Estimated by a model fitted to DFT

Q: What does ML-predicted r²SCAN+rVV10 give for cubic NdZn(110) grown on cubic Xe(110) (remark: this method failed a lab check: work of separation)?
A: The work of separation is 0.26 J/m2.

Task: estimate the ML-predicted r²SCAN+rVV10 result for hexagonal WC(10-10) grown on cubic PbF2(111) (remark: this method failed a lab check: work of separation).
Answer: work of separation 0.73 J/m2

Q: What does ML-predicted r²SCAN+rVV10 give for cubic CsCl(110) grown on orthorhombic GdScO3(001)?
A: The work of separation is 0.72 J/m2.

Q: What does ML-predicted r²SCAN+rVV10 give for hexagonal AlB2(10-12) grown on tetragonal AlInAs2(001) [zincblende (100)] (remark: this method failed a lab check: work of separation)?
A: The work of separation is 1.62 J/m2.

Task: estimate the ML-predicted r²SCAN+rVV10 result for cubic LaMg3(111) grown on rhombohedral Ti5Al2C3(0001).
Answer: work of separation 2.55 J/m2

Task: estimate the ML-predicted r²SCAN+rVV10 result for hexagonal PtSn(10-11) grown on orthorhombic Ga(100).
Answer: work of separation 2.52 J/m2

Q: What does ML-predicted r²SCAN+rVV10 give for Fm-3m Cu(111) on Immm V3B4(001)?
A: The work of separation is 3.76 J/m2.

Task: estimate the ML-predicted r²SCAN+rVV10 result for rhombohedral Al2O3(11-23) grown on tetragonal RbAgO(110).
Answer: work of separation 1.04 J/m2

Q: What does ML-predicted r²SCAN+rVV10 give for W(100) [Pm-3n] grown on orthorhombic BiVO4(010) (remark: this method failed a lab check: work of separation)?
A: The work of separation is 2.64 J/m2.

Task: estimate the ML-predicted r²SCAN+rVV10 result for Zr(0001) on N-ended TaN(0001) (tungsten carbide structure) (remark: this method has passed no lab check, and failed one on pairs that react).
Answer: work of separation 6.9 J/m2

Q: What does ML-predicted r²SCAN+rVV10 give for monoclinic CuAl(10-1) grown on cubic CuAu3(100)?
A: The work of separation is 3.12 J/m2.

Task: estimate the ML-predicted r²SCAN+rVV10 result for tetragonal Nb5Si3(100) grown on TaN(10-10) [P-62m].
Answer: work of separation 4.17 J/m2

Task: estimate the ML-predicted r²SCAN+rVV10 result for cubic ZrN(100) grown on cubic Mo(111).
Answer: work of separation 2.91 J/m2

Q: What does ML-predicted r²SCAN+rVV10 give for cubic Al(111) grown on monoclinic BiVO4(11-1) (remark: this method failed a lab check: work of separation)?
A: The work of separation is 1.18 J/m2.

Task: estimate the ML-predicted r²SCAN+rVV10 result for Pnma TiSi(110) on Fm-3m YN(100) (remark: this method failed a lab check: work of separation).
Answer: work of separation 1.4 J/m2

Task: estimate the ML-predicted r²SCAN+rVV10 result for tetragonal VNi3(101) grown on cubic SrCl2(111) (remark: this method failed a lab check: work of separation).
Answer: work of separation 0.78 J/m2

Task: estimate the ML-predicted r²SCAN+rVV10 result for Pm-3m ZrRh3(111) on Fd-3m LaMg2(111).
Answer: work of separation 3.37 J/m2

Task: estimate the ML-predicted r²SCAN+rVV10 result for cubic Al(111) grown on cubic LaNi2(111).
Answer: work of separation 2.69 J/m2

Q: What does ML-predicted r²SCAN+rVV10 give for R-3m RbErO2(0001) on P63/mmc ScAl3C3(10-12)?
A: The work of separation is 0.64 J/m2.

Task: estimate the ML-predicted r²SCAN+rVV10 result for R-3m LiRhO2(0001) on P63mc GaN(10-10).
Answer: work of separation 1.54 J/m2

Q: What does ML-predicted r²SCAN+rVV10 give for Pm-3m HfRu(110) on Pm-3m CoGa(110)?
A: The work of separation is 4.07 J/m2.

Task: estimate the ML-predicted r²SCAN+rVV10 result for La(001) on BaO-terminated BaSnO3(001) (remark: this method failed a lab check: a work of adhesion's change between two substrates).
Answer: work of separation 1.31 J/m2

Q: What does ML-predicted r²SCAN+rVV10 give for P-3m1 Ti2O(10-10) on P212121 KAs(001) (remark: this method failed a lab check: work of separation)?
A: The work of separation is 2.07 J/m2.

Task: estimate the ML-predicted r²SCAN+rVV10 result for hexagonal WC(10-11) grown on hexagonal Hf(0001).
Answer: work of separation 4.92 J/m2